Calculated results with some random noise added

1. baddeleyite-type HfO2, Ca replacing a Hf atom paired with a W atom occupying a Hf site: approximate HSE06 (remark: the host may rearrange around Ca_Hf–W_Hf(+3); the host may rearrange around Ca_Hf–W_Hf(+2)) transition level above valence band (+3/+2) 0.47 eV